{"compound": "amorphous Sc47Y30As16Ti7 oxide", "method": "ML-r2SCAN", "remark": "a learned potential made the glass", "formation energy [eV/atom]": -3.29}
{"compound": "amorphous Si65La26Ca9 oxynitride with 36% N", "method": "ML-r2SCAN", "remark": "a learned potential made the glass", "formation energy [eV/atom]": -2.48}
{"compound": "amorphous Si0.58Al0.32La0.1O1.79", "method": "ML-r2SCAN", "remark": "a learned potential made the glass", "formation energy [eV/atom]": -3.06}
{"compound": "amorphous As0.22Te0.68Se0.1", "method": "ML-r2SCAN+D3", "remark": "a learned potential made the glass", "formation energy [eV/atom]": 0.11}